Estimated by a model fitted to DFT

compound & symmetry & system & theory & remark & result \\
\hline
rutile TiO$_2$ & P4$_2$/mnm & vacancy-assisted diffusion of substitutional zinc on titanium sites, -6 charge state & ML-predicted DFT-HSE06 & - & migration barrier 1.54 eV \\
AlN & - & chlorine-lanthanum pair ($\mathrm{Cl_{N}}$–$\mathrm{La_{Al}}$) & ML-predicted DFT-HSE06 & - & binding energy (positive if they attract) (between neutral defects) 0.6 eV \\
4H-SiC & P6$_3$mc & fluorine-copper pair ($\mathrm{F_{C}}$–$\mathrm{Cu_{i}}$) & ML-predicted DFT-HSE06 & shallow levels aren't counted & transition level above valence band (+2/+1) 1.84 eV \\
hexagonal La$_2$O$_3$ & P$\bar{3}$m1 & aluminum-nickel pair ($\mathrm{Al_{La}}$–$\mathrm{Ni_{i}}$) & ML-DFT-HSE06 & shallow levels aren't counted & transition level below conduction band (-1/-2) 0.33 eV \\
monoclinic HfO$_2$ & P2$_1$/c & hafnium-site tungsten next to vanadium at an interstitial site & surrogate DFT-HSE06 & shallow levels aren't counted & transition level above valence band (+4/+3) 2.18 eV \\
GaN & - & hafnium-oxygen pair ($\mathrm{Hf_{Ga}}$–$\mathrm{O_{i}}$) & estimated DFT-HSE06 & shallow levels aren't counted & transition level above valence band (+1/-1) 2.08 eV \\
GaAs & - & cadmium-cadmium pair ($\mathrm{Cd_{Ga}}$–$\mathrm{Cd_{Ga}}$) & surrogate DFT-HSE06 & - & binding energy (positive if they attract) (Cd_Ga(-1) + Cd_Ga(-1) + 2 h⁺ → Cd_Ga–Cd_Ga(0)) 0.02 eV \\
C & Fd$\bar{3}$m & beryllium-potassium pair ($\mathrm{Be_{C}}$–$\mathrm{K_{i}}$) & surrogate DFT-HSE06 & - & binding energy (positive if they attract) (Be_C(0) + K_i(+1) → Be_C–K_i(+1)) 2.2 eV \\